## LiSrP (space group P63/mmc), Mg on Li's site
ML-DD-RSH-CAM results
remark: further charges may be stable
(0/−) acceptor level above the valence band: 2.11 eV

## cation-ordered rocksalt NbLi3O4, Nb antisite on the Li site
ML-HSE06 hybrid DFT results
remark: further charges may be stable
(0/−) acceptor level above the valence band: 4.49 eV

## Zr2Ca3O7 (space group I4/mmm), O-site Y
ML-r2SCAN with HSE06 band edges results
remark: further charges may be stable
(0/−) acceptor level above the valence band: 4.19 eV

## Sc2O3 (space group C2/m), Sc-site Mg
ML-r2SCAN with HSE06 band edges results
remark: further charges may be stable
(0/−) acceptor level above the valence band: 0.74 eV

## Cr2O3 (space group Fdd2), Cr monovacancy
ML-r2SCAN with HSE06 band edges results
remark: further charges may be stable
(0/−) acceptor level above the valence band: 1.48 eV

## Hf3PtS8 (space group C2/m), Pt vacancy
ML-HSE06 hybrid DFT results
remark: further charges may be stable
(0/−) acceptor level above the valence band: 0.98 eV

## AlZn2AgTeS3 (space group Pmn2_1), Ag monovacancy
ML-HSE06 hybrid DFT results
remark: further charges may be stable
(0/−) acceptor level above the valence band: 0.20 eV

## FeNaB2O5 (space group P-1), Fe-site Cu
ML-r2SCAN with HSE06 band edges results
remark: further charges may be stable
(0/−) acceptor level above the valence band: 2.55 eV

## Nb3SBr7 (space group P3m1), Br-site Se
ML-HSE06 hybrid DFT results
remark: further charges may be stable
(0/−) acceptor level above the valence band: 0.98 eV

## Al2Cu2Te3Se (space group Fmm2), Se-site N
ML-r2SCAN+rVV10 with HSE06 band edges results
remark: further charges may be stable
(0/−) acceptor level above the valence band: 0.04 eV

## Zr3Sr2O8 (space group C2/m), O-site N
ML-HSE06 hybrid DFT results
remark: further charges may be stable
(0/−) acceptor level above the valence band: 1.99 eV

## Ge2SN2 (space group Cmc2_1), N monovacancy
ML-r2SCAN with HSE06 band edges results
remark: further charges may be stable
(0/−) acceptor level above the valence band: 2.20 eV

## Ir3Ta2MgSb3 (space group Cc), Sb-site O
ML-r2SCAN with HSE06 band edges results
remark: further charges may be stable
(0/−) acceptor level above the valence band: 0.42 eV

## In3FeN4 (space group Cm), N antisite on the Fe site
ML-HSE06 hybrid DFT results
remark: further charges may be stable
(0/−) acceptor level above the valence band: 1.44 eV

## In2Ru3Ge3P6 (space group I-43m), In monovacancy
ML-r2SCAN with HSE06 band edges results
remark: further charges may be stable
(0/−) acceptor level above the valence band: 0.00 eV

## UYCs2Se4 (space group P2/m), Se antisite on the U site
ML-r2SCAN+rVV10 with HSE06 band edges results
remark: further charges may be stable
(0/−) acceptor level above the valence band: 0.57 eV

## Nb2SiTe4 (space group P2_1/c), Te-site F
ML-HSE06 hybrid DFT results
remark: further charges may be stable
(0/−) acceptor level above the valence band: 0.28 eV

## InP (space group P6_3mc), In-site Zn
ML-r2SCAN+rVV10 with HSE06 band edges results
remark: further charges may be stable
(0/−) acceptor level above the valence band: 0.04 eV

## InSb2S4Cl (space group C2/m), Zn on In's site
ML-HSE06 hybrid DFT results
remark: further charges may be stable
(0/−) acceptor level above the valence band: 0.08 eV

## InMg2CuS4 (space group I-42m), S-site N
ML-r2SCAN with HSE06 band edges results
remark: further charges may be stable
(0/−) acceptor level above the valence band: 1.09 eV

## CaZn4O5 (space group P3m1), Zn vacancy
ML-r2SCAN with HSE06 band edges results
remark: further charges may be stable
(0/−) acceptor level above the valence band: 0.82 eV

## AgBS2 (space group I-42d), S-site Rh
ML-r2SCAN with HSE06 band edges results
remark: further charges may be stable
(0/−) acceptor level above the valence band: 1.56 eV

## ScGd3O6 (space group R-3), Sc antisite on the Gd site
ML-r2SCAN with HSE06 band edges results
remark: further charges may be stable
(0/−) acceptor level above the valence band: 5.60 eV

## Sn2Ag3Ge3P6 (space group I-43m), P-site O
ML-r2SCAN with HSE06 band edges results
remark: further charges may be stable
(0/−) acceptor level above the valence band: 0.11 eV

## Ge5Se3S2 (space group R3m), Ge self-interstitial
ML-HSE06 hybrid DFT results
remark: further charges may be stable
(0/−) acceptor level above the valence band: 0.35 eV

## ThCsF5 (space group Cmce), Th-site Y
ML-DD-RSH-CAM results
remark: further charges may be stable
(0/−) acceptor level above the valence band: 3.86 eV

## BaSi2O5 (space group P-1), Ba-site Li
ML-r2SCAN with HSE06 band edges results
remark: further charges may be stable
(0/−) acceptor level above the valence band: 1.73 eV

## Hf2TiS6 (space group C2/m), Ga on Ti's site
ML-r2SCAN+rVV10 with HSE06 band edges results
remark: further charges may be stable
(0/−) acceptor level above the valence band: 0.08 eV

## LaLi6As3 (space group R-3m), As monovacancy
ML-DD-RSH-CAM results
remark: further charges may be stable
(0/−) acceptor level above the valence band: 1.40 eV

## KSb (space group P2_1/c), Sb-site Ge
ML-r2SCAN+rVV10 with HSE06 band edges results
remark: further charges may be stable
(0/−) acceptor level above the valence band: 0.83 eV

## SnY2S5 (space group Pbam), Y-site Ga
ML-DD-RSH-CAM results
remark: further charges may be stable
(0/−) acceptor level above the valence band: 1.17 eV

## ZnCdSi2P4 (space group I-4), Zn-site Fe
ML-r2SCAN with HSE06 band edges results
remark: further charges may be stable
(0/−) acceptor level above the valence band: 1.63 eV